compound & space group & case & functional & remark & result \\
\hline
MnS(100) [Fm$\bar{3}$m] deposited on Mg$_{3}$Sb$_{2}$(0001) [P$\bar{3}$m1], coincidence cell 2 & - & - & ML-r²SCAN+rVV10 & this method failed a lab check & work of separation 0.79 J/m² \\
CuScSeO$_{6}$ & P4$_{2}$nm, #102 & - & ML-r²SCAN & - & hole mass 2.18 m_e \\
C$_{5}$H$_{5}$CuN$_{6}$O & P2$_{1}$/c, #14 & at 300 kelvin & ML-r²SCAN & - & isotopically pure lattice thermal conductivity 1.43 W/(m K) \\
amorphous Zr78Al15Ba7 oxynitride with 60% N & - & - & ML-r²SCAN with HSE06's shift & a learned potential made the glass; this method failed a lab check & estimated Tauc gap 2.94 eV \\
MgMnW₃N₅ & P6₃mc & - & ML-r²SCAN & - & bulk modulus 285 GPa \\
La8PtIn2 & C2/m & neutral La vacancy, La-rich & ML-r²SCAN & - & formation energy 1.03 eV \\
K$_{2}$Sn$_{2}$Te$_{3}$ & R$\bar{3}$m, #166 & - & ML-r²SCAN+rVV10 & - & static dielectric constant 70 \\
amorphous Al–B–Pb–O (31.1 at.% Al, 7.3 at.% B, 2 at.% Pb and 59.6 at.% O) & - & - & ML-r²SCAN & a learned potential made the glass & static dielectric constant 8.1 \\